Na2CeUTe4 (P2/m), Ce monovacancy by ML-r2SCAN with HSE06 band edges (remark: further charges may be stable) => transition level above valence band (0/-1) 0.3 eV
C7H11Cl3O (P-1) by ML-r2SCAN+rVV10 => hole mass 10 m_e